At the ML-DFT-r2SCAN level, Y4AlSn3 (Pmm2) (remark: probably metallic, and in good metals electrons carry most of the heat) shows a κ$_{min}$ of 0.627 W/m·K.

At the ML-DFT-r2SCAN level, ZrCu2Ge3 (P6/mmm) (remark: probably metallic, and in good metals electrons carry most of the heat) shows a κ$_{min}$ of 0.87 W/m·K.

According to ML-r2SCAN+rVV10, tetragonal GaY$_5$Se$_4$ (#87) (remark: probably metallic, and in good metals electrons carry most of the heat) has a κ$_{min}$ of 0.718 W/m·K.

At the ML-DFT-r2SCAN level, HfNi2Si2 (P4/nmm) (remark: probably metallic, and in good metals electrons carry most of the heat) shows a κ$_{min}$ of 1.15 W/m·K.

At the ML-DFT-r2SCAN level, tetragonal MgCa$_3$O$_4$ (#123) shows a κ$_{min}$ of 1.91 W/m·K.

According to ML-DFT-r2SCAN, tetragonal InNi$_2$CoN (#123) (remark: probably metallic, and in good metals electrons carry most of the heat) has a κ$_{min}$ of 1.29 W/m·K.

At the ML-r2SCAN+rVV10 level, rhombohedral MnZnTeSe (#160) shows a κ$_{min}$ of 0.476 W/m·K.

At the ML-r2SCAN+rVV10 level, tetragonal Al$_2$MgTe$_4$ (#82) shows a κ$_{min}$ of 0.414 W/m·K.

At the ML-DFT-r2SCAN level, tetragonal Pd$_3$Ba$_2$AtP$_4$ (#123) (remark: probably metallic, and in good metals electrons carry most of the heat) shows a κ$_{min}$ of 0.588 W/m·K.

At the ML-DFT-r2SCAN level, Er2NiSi4Sb3 (P-4m2) (remark: probably metallic, and in good metals electrons carry most of the heat) shows a κ$_{min}$ of 0.653 W/m·K.

At the ML-r2SCAN+U level, triclinic FeCrRb$_6$Br$_2$Cl$_9$ (#2) shows a κ$_{min}$ of 0.369 W/m·K.

At the ML-DFT-r2SCAN level, rhombohedral NbZr$_4$C$_3$N$_2$ (#166) (remark: probably metallic, and in good metals electrons carry most of the heat) shows a κ$_{min}$ of 1.96 W/m·K.

At the ML-r2SCAN+rVV10 level, Sc2LaSrMn (P4/mmm) (remark: probably metallic, and in good metals electrons carry most of the heat) shows a κ$_{min}$ of 0.480 W/m·K.

At the ML-r2SCAN+rVV10 level, La9F10NO9Sm (P-1) shows a κ$_{min}$ of 0.94 W/m·K.

At the ML-DFT-r2SCAN level, Ta2Nb5Mo (I4/mmm) (remark: probably metallic, and in good metals electrons carry most of the heat) shows a κ$_{min}$ of 0.674 W/m·K.

According to ML-DFT-r2SCAN, tetragonal Ga$_3$ZnCu$_4$Sc$_2$ (#115) (remark: probably metallic, and in good metals electrons carry most of the heat) has a κ$_{min}$ of 0.814 W/m·K.

At the ML-DFT-r2SCAN level, Li3AlAs2 (Ia-3) shows a κ$_{min}$ of 1.02 W/m·K.

According to ML-DFT-r2SCAN, orthorhombic SnCdCuS$_4$ (#74) (remark: probably metallic, and in good metals electrons carry most of the heat) has a κ$_{min}$ of 0.647 W/m·K.

At the ML-DFT-r2SCAN level, monoclinic Cr$_2$Y$_2$C$_3$ (#12) (remark: probably metallic, and in good metals electrons carry most of the heat) shows a κ$_{min}$ of 1.40 W/m·K.

According to ML-r2SCAN+U+rVV10, orthorhombic cesium ditungstate (#18) has a κ$_{min}$ of 0.615 W/m·K.

According to ML-DFT-r2SCAN, NaYGe2O6 (C2/c) has a κ$_{min}$ of 1.13 W/m·K.

According to ML-r2SCAN+rVV10, monoclinic Y$_2$K$_8$O$_7$ (#14) has a κ$_{min}$ of 0.694 W/m·K.

According to ML-DFT-r2SCAN, orthorhombic Pd$_3$Mo$_2$Ni$_7$Nb$_{10}$Dy (#55) (remark: probably metallic, and in good metals electrons carry most of the heat) has a κ$_{min}$ of 0.97 W/m·K.

According to ML-DFT-r2SCAN, orthorhombic CaLi$_2$B$_{12}$ (#71) has a κ$_{min}$ of 2.96 W/m·K.

According to ML-r2SCAN+U, FeSn(NO3)2 (Pbca) has a κ$_{min}$ of 0.92 W/m·K.

At the ML-r2SCAN+rVV10 level, SrPdS2 (Cmcm) shows a κ$_{min}$ of 0.582 W/m·K.

At the ML-DFT-r2SCAN level, TlBe2(GaO3)F2 (R32) shows a κ$_{min}$ of 1.02 W/m·K.

According to ML-DFT-r2SCAN, tetragonal Sn$_2$Ga$_2$O$_7$ (#87) has a κ$_{min}$ of 1.32 W/m·K.

According to ML-DFT-r2SCAN, tetragonal Na$_4$GeS$_4$ (#114) has a κ$_{min}$ of 0.654 W/m·K.

At the ML-DFT-r2SCAN level, Y5Ru2In (I4/mcm) (remark: probably metallic, and in good metals electrons carry most of the heat) shows a κ$_{min}$ of 0.500 W/m·K.

At the ML-r2SCAN+rVV10 level, rhombohedral Al$_4$ScLa$_9$S$_{21}$ (#146) shows a κ$_{min}$ of 0.688 W/m·K.

According to ML-DFT-r2SCAN, hexagonal CsC$_3$N$_3$O$_2$F$_4$ (#172) has a κ$_{min}$ of 0.505 W/m·K.